Surrogate-model predictions

estimated r2SCAN+rVV10 run on ZrGe2(001) on top of NbRu(101) finished: work of separation = 3.75 J/m²
estimated r2SCAN+rVV10 run on P63/mmc Ti(0001) on P6/mmm YB2(10-10) finished: work of separation = 5.74 J/m²
estimated r2SCAN+rVV10 run on TiN(100) on top of CaCl2(100) (remark: this method failed a lab check: work of separation) finished: work of separation = 0.32 J/m²
estimated r2SCAN+rVV10 run on P63/mmc Nb2AlC(0001) on I-42d AgGaSe2(103) (remark: this method failed a lab check: work of separation) finished: work of separation = 3.08 J/m²
estimated r2SCAN+rVV10 run on NiAl(110) on top of TiIr3(110) finished: work of separation = 4.84 J/m²
estimated r2SCAN+rVV10 run on CuBSe2(101) on top of TlCl(110) finished: work of separation = 0.56 J/m²
estimated r2SCAN+rVV10 run on ScSb(100) on top of AlN(10-10) (remark: this method failed a lab check: work of separation) finished: work of separation = 1.46 J/m²
estimated r2SCAN+rVV10 run on Pm-3m YbHg(100) on R-3m Bi2Te2S(0001) (remark: this method failed a lab check: work of separation) finished: work of separation = 1.89 J/m²
estimated r2SCAN+rVV10 run on Ta2Te3(20-1) on top of cubic C(110) (remark: this method failed a lab check: work of separation) finished: work of separation = 0.42 J/m²
estimated r2SCAN+rVV10 run on Cmc21 WP2(010) on I4/mcm RbN3(101) (remark: this method failed a lab check: work of separation) finished: work of separation = 0.55 J/m²
estimated r2SCAN+rVV10 run on NiGe(001) on top of NbPd3(001) finished: work of separation = 3.45 J/m²
estimated r2SCAN+rVV10 run on LiO(10-10) on top of AlN(10-10) finished: work of separation = 1.24 J/m²
estimated r2SCAN+rVV10 run on Sb2Se3(100) on top of BiSe2(100) finished: work of separation = 0.47 J/m²
estimated r2SCAN+rVV10 run on Nb3B4(001) on top of MgAg(100) finished: work of separation = 3.49 J/m²
estimated r2SCAN+rVV10 run on Fm-3m YB12(110) on R-3c LaAlO3(10-14) (remark: this method failed a lab check: work of separation) finished: work of separation = 2.42 J/m²
estimated r2SCAN+rVV10 run on Cr5B3(101) on top of NbRh3(100) finished: work of separation = 5.54 J/m²